Learned estimates of DFT results for real and hypothetical materials.

P63/mmc Ho(10-10) on P63/mmc BaAgP(10-10)
functional: ML-r²SCAN+rVV10 with HSE06 band edges
remark: this method failed a lab check; 4f levels left out
electron barrier: 0.48 eV

Ta(100) on top of SrS(100)
functional: ML-r²SCAN+rVV10 with HSE06 band edges
remark: this method failed a lab check
electron barrier: 0.19 eV

Ta3Al2C(100) on top of Li3Sb(100), lattice match 2
functional: ML-r²SCAN+rVV10 with HSE06 band edges
remark: this method failed a lab check
electron barrier: 0.53 eV

P63/mmc Zn(0001) on P-3m1 CaCd2P2(0001)
functional: ML-r²SCAN+rVV10 with HSE06 band edges
remark: this method failed a lab check
electron barrier: 1.03 eV

TaAs(001) on top of SiO2(100) [P4_12_12]
functional: ML-r²SCAN+rVV10 with HSE06 band edges
remark: this method failed a lab check
electron barrier: 2.81 eV

Pnma HfSi(110) on F-43m CdTe(111)B
functional: ML-r²SCAN+rVV10 with HSE06 band edges
remark: this method failed a lab check
electron barrier: 0.51 eV

Cu(110) on top of trigonal Pr2O3(0001)
functional: ML-r²SCAN+rVV10 with HSE06 band edges
remark: this method failed a lab check; 4f levels left out
electron barrier: 1.87 eV

Pt2Si(100) on top of KAlF4(102)
functional: ML-r²SCAN+rVV10 with HSE06 band edges
remark: this method failed a lab check
electron barrier: 3.87 eV

HoRh(110) on top of CaZrO3(100)
functional: ML-r²SCAN+rVV10 with HSE06 band edges
remark: this method failed a lab check; 4f levels left out
electron barrier: 1.15 eV

Pm-3m LuMg(100) on C2/m In2Si2O7(110)
functional: ML-r²SCAN+rVV10 with HSE06 band edges
remark: this method failed a lab check
electron barrier: 0.14 eV

Bi(01-12) on top of Li3As(0001), lattice match 2
functional: ML-r²SCAN+rVV10 with HSE06 band edges
remark: this method failed a lab check
electron barrier: 0.61 eV

ZrRh3(100) on top of YTaO4(001)
functional: ML-r²SCAN+rVV10 with HSE06 band edges
remark: this method failed a lab check
electron barrier: 1.49 eV

TiN(100) on top of Sr2PdO3(001)
functional: ML-r²SCAN+rVV10 with HSE06 band edges
remark: this method failed a lab check
electron barrier: 0.38 eV

Ir2Si(001) on top of TlAgTe(001)
functional: ML-r²SCAN+rVV10 with HSE06 band edges
remark: this method failed a lab check
electron barrier: 0.47 eV

P63/mcm Hf5Ge3(10-10) on Ia-3 Lu2O3(100)
functional: ML-r²SCAN+rVV10 with HSE06 band edges
remark: this method failed a lab check
electron barrier: 1.13 eV

ScB2(10-11) on top of MoSe2(0001)
functional: ML-r²SCAN+rVV10 with HSE06 band edges
remark: this method failed a lab check
electron barrier: 0.40 eV